## amorphous TiO2-GeO2 (molar ratio 87:13)
ML-r²SCAN results
remark: a learned potential made the glass
static dielectric constant: 26

## CaLa3Y2Te6 (C2/m)
ML-r²SCAN+rVV10 results
bulk modulus: 59 GPa